Machine-learning estimates, not calculations

1. B-terminated scandium diboride (0001) covered by calcium (001): ML-r²SCAN+rVV10 (remark: this method has passed no lab check, and failed one on pairs that react) work of separation 3.58 J/m^2
2. calcium oxide (110) covered by cerium (111): ML-r²SCAN+rVV10 (remark: this method failed a lab check: a work of adhesion's change between two substrates) work of separation 1.8 J/m^2
3. ditungsten carbide (101) [Pbcn]/Mo₃Ga (111) [Pm3̄n] interface: ML-r²SCAN+rVV10 work of separation 5.3 J/m^2
4. zirconium monotelluride (101̄0) [P6̄m2]/copper (111) [Fm3̄m] interface: ML-r²SCAN+rVV10 work of separation 1.19 J/m^2
5. indium (110) [I4/mmm]/rubidium bromide (110) [Fm3̄m] interface: ML-r²SCAN+rVV10 (remark: this method failed a lab check: work of separation) work of separation 0.28 J/m^2
6. cobalt disilicide (111) [Fm3̄m]/aluminum phosphide (111)A [F4̄3m] interface: ML-r²SCAN+rVV10 (remark: this method failed a lab check: work of separation) work of separation 1.8 J/m^2
7. I222 Ag2BaSnS4(100) on P-3m1 BaMg2Bi2(0001): ML-r²SCAN+rVV10 work of separation 0.59 J/m^2
8. Ca₂ZnN₂ (001) [I4/mmm]/barium tungstate (001) [I4₁/a] interface: ML-r²SCAN+rVV10 work of separation 0.6 J/m^2
9. bismuth (011̄2) [R3̄m]/tin selenide (100) [Pnma] interface: ML-r²SCAN+rVV10 (remark: this method failed a lab check: work of separation) work of separation 0.37 J/m^2
10. ScRh₃ (111) [Pm3̄m]/aluminum (100) [Fm3̄m] interface: ML-r²SCAN+rVV10 work of separation 4.26 J/m^2
11. zirconia (111) [Fm3̄m]/RbHoS₂ (0001) [R3̄m] interface: ML-r²SCAN+rVV10 work of separation 0.19 J/m^2
12. zirconium ditelluride (0001) [P3̄m1]/ruthenium diphosphide (001) [Pnnm] interface: ML-r²SCAN+rVV10 (remark: this method failed a lab check: work of separation) work of separation 0.82 J/m^2
13. Fm-3m NdSb(100) on P4/mbm YB4(001): ML-r²SCAN+rVV10 work of separation 2.01 J/m^2
14. TaN-terminated ditantalum nitride (112̄1) covered by aluminum (111): ML-r²SCAN+rVV10 (remark: this method has passed no lab check, and failed one on pairs that react) work of separation 3.05 J/m^2
15. titanium monoxide (201̄) [C2/m]/calcium (110) [Fm3̄m] interface: ML-r²SCAN+rVV10 work of separation 1.59 J/m^2
16. SrAgP (101̄0) [P6₃/mmc]/PtGeSe (010) [Pca2₁] interface: ML-r²SCAN+rVV10 work of separation 0.9 J/m^2
17. Sb₂Te (0001) [P3̄m1]/technetium (0001) [P6₃/mmc] interface: ML-r²SCAN+rVV10 work of separation 1.9 J/m^2
18. antimony (011̄5) [R3̄m]/CaPtO₃ (010) [Cmcm] interface: ML-r²SCAN+rVV10 (remark: this method failed a lab check: work of separation) work of separation 2.18 J/m^2
19. yttrium dodecaboride (110) [Fm3̄m]/CsS (101) [Immm] interface: ML-r²SCAN+rVV10 (remark: this method failed a lab check: work of separation) work of separation 0.88 J/m^2
20. titanium (0001) [P6₃/mmc]/arsenic (0001) [R3̄m] interface: ML-r²SCAN+rVV10 work of separation 2.36 J/m^2
21. Sr-terminated strontium hafnate (101) covered by calcium (111): ML-r²SCAN+rVV10 (remark: this method failed a lab check: a work of adhesion's change between two substrates) work of separation 0.98 J/m^2
22. distrontium germanide (001) [Pnma]/lanthanum borate (100) [Pnma] interface: ML-r²SCAN+rVV10 work of separation 1.36 J/m^2
23. ditungsten carbide (010) [Pbcn]/Ti₂GaC (0001) [P6₃/mmc] interface: ML-r²SCAN+rVV10 work of separation 5.13 J/m^2
24. calcium titanate (100) [Pnma]/PbTi₃O₇ (100) [P2₁/m] interface: ML-r²SCAN+rVV10 work of separation 1.08 J/m^2
25. niobium (111) [Im3̄m]/cadmium sulfide (110) [F4̄3m] interface: ML-r²SCAN+rVV10 (remark: this method failed a lab check: work of separation) work of separation 2.33 J/m^2
26. actinium dihydride (111) [Fm3̄m]/scandium monosilicide (010) [Cmcm] interface: ML-r²SCAN+rVV10 work of separation 1.48 J/m^2
27. R-3m SrNiF6(11-20) on Fm-3m MgO(100): ML-r²SCAN+rVV10 work of separation 1.03 J/m^2
28. scandium antimonide (100) [Fm3̄m]/Sr₂Sn (001) [Pnma] interface: ML-r²SCAN+rVV10 (remark: this method failed a lab check: work of separation) work of separation 0.87 J/m^2
29. barium hexafluorotitanate (011̄2) [R3̄m]/BaAgP (101̄2) [P6₃/mmc] interface: ML-r²SCAN+rVV10 work of separation 0.72 J/m^2
30. sodium bromide (110) [Fm3̄m]/indium monosulfide (101) [Pnnm] interface: ML-r²SCAN+rVV10 work of separation 0.34 J/m^2
31. tantalum triselenide (102̄) [P2₁/m]/niobium (110) [Im3̄m] interface: ML-r²SCAN+rVV10 work of separation 2.73 J/m^2
32. arsenic pentoxide (101) [P2₁2₁2₁]/SrMg₂Bi₂ (0001) [P3̄m1] interface: ML-r²SCAN+rVV10 work of separation 2.15 J/m^2